Ba₃N₂ (P3̄m1); ML-r2SCAN; formation energy -0.56 eV per atom
La₄Sb₃S (R3̄m); ML-r2SCAN+rVV10; formation energy -1.73 eV per atom
Rh₂Ir₃S₈ (C2/m); ML-r2SCAN; formation energy -0.50 eV per atom
ordered PrSI₀.₂₅Cl₀.₇₅O₄ (P2₁/c); ML-HSE06; formation energy -2.25 eV per atom
RbNaBeCl₄ (P2₁/m); ML-r2SCAN+rVV10; formation energy -2.04 eV per atom
ZrTa2Ti2Ru2W (P4/nmm); ML-r2SCAN; formation energy -0.37 eV per atom
AgSr(SeO₃)₂ (C2/m); ML-r2SCAN; formation energy -1.29 eV per atom
CaThMnTiO6 (P21); ML-r2SCANh; formation energy -3.34 eV per atom
Ti2Pd2Au (P42/mnm); ML-r2SCAN; formation energy -0.57 eV per atom
ZnCr₅Se₈ (R3); ML-r2SCAN; formation energy -0.80 eV per atom
SrMoON₂ (P1); ML-r2SCAN+D4; formation energy -1.52 eV per atom
Ba₅Zn₅O₁₄ (P3̄1m); ML-r2SCAN; formation energy -1.80 eV per atom
SrLaAu₂ (P4/mmm); ML-r2SCAN; formation energy -0.81 eV per atom
MgV₄S₈ (F4̄3m); ML-r2SCAN; formation energy -1.20 eV per atom
Sr3Cu2Ga9 (Immm); ML-r2SCAN; formation energy -0.38 eV per atom
Hf₅AuBi₂ (Pnma); ML-r2SCAN+rVV10; formation energy -0.26 eV per atom
Pu2Tl3NiRh3F20 (R-3m); ML-r2SCAN+U; formation energy -2.57 eV per atom
K₂N₂F (C2/c); ML-r2SCAN; formation energy -1.21 eV per atom
Zr₃Ti₂Mo₁₀P₈N₁₂ (C2/m); ML-r2SCAN; formation energy -1.02 eV per atom
chalcopyrite BeGeN₂; ML-PBEsol; formation energy -0.73 eV per atom
C₄H₂ClF₆N₃O (P1̄); ML-r2SCAN; formation energy -0.85 eV per atom
MgCuBiF₈ (Pnma); ML-r2SCAN; formation energy -2.55 eV per atom
AlGe₃N₅ (P6₃/mmc); ML-r2SCAN+rVV10; formation energy -0.29 eV per atom
ordered AlGe₀.₅Si₀.₅Te₃ (C2/c); ML-r2SCAN+rVV10; formation energy -0.22 eV per atom